Task: estimate the ML-HSE06 result for Bi6Ca4O13 (Amm2).
Answer: predicted least direct gap with spin-orbit coupling 2.68 eV

Task: estimate the ML-HSE06 result for Bi2I2STe (Pm).
Answer: predicted least direct gap with spin-orbit coupling 1.05 eV

Q: What does ML-r2SCAN+rVV10 give for C4H10TeSe2Br4 (P1)?
A: The predicted least direct gap with spin-orbit coupling is 1.93 eV.

Task: estimate the ML-r2SCAN+rVV10 result for TaNS (R-3m).
Answer: predicted least direct gap with spin-orbit coupling 1.04 eV

Task: estimate the ML-HSE06 result for Ca2O16Ti7 (R-3).
Answer: predicted least direct gap with spin-orbit coupling 4.20 eV

Task: estimate the ML-HSE06 result for GaHSnSr (P3m1).
Answer: predicted least direct gap with spin-orbit coupling 1.07 eV

Task: estimate the ML-HSE06 result for Cl3EuFr (P4/mbm).
Answer: predicted least direct gap with spin-orbit coupling 2.70 eV

Task: estimate the ML-HSE06 result for C12H16Cl4Nb2O6Pt (P-1).
Answer: predicted least direct gap with spin-orbit coupling 3.14 eV

Q: What does ML-HSE06 give for BaOSeZn (Cmcm)?
A: The predicted least direct gap with spin-orbit coupling is 3.09 eV.

Task: estimate the ML-r²SCAN result for K3LuO9U2 (P-3m1).
Answer: predicted least direct gap with spin-orbit coupling 1.70 eV

Q: What does ML-HSE06 give for Au3BiF12 (R-3c)?
A: The predicted least direct gap with spin-orbit coupling is 3.45 eV.

Task: estimate the ML-HSE06 result for Ag2GaRb3S4 (P21/c).
Answer: predicted least direct gap with spin-orbit coupling 3.01 eV

Task: estimate the ML-GW (G0W0 from r2SCAN) result for K3CaY3Te7 (R3m).
Answer: predicted least direct gap with spin-orbit coupling 2.86 eV

Q: What does ML-r²SCAN give for F7LaSi (P21/c)?
A: The predicted least direct gap with spin-orbit coupling is 7.08 eV.

Q: What does ML-r²SCAN give for In6O12PoRa4 (I-43m)?
A: The predicted least direct gap with spin-orbit coupling is 1.15 eV.

Task: estimate the ML-HSE06 result for potassium hexafluoroantimonate(V) (Fm-3m).
Answer: predicted least direct gap with spin-orbit coupling 7.97 eV